ScNbB2 [No. 38] by ML-HSE -> predicted Eg 0.00 eV
Ba2Hf3Mn2Se9 [Cm] by ML-HSE -> predicted Eg 0.08 eV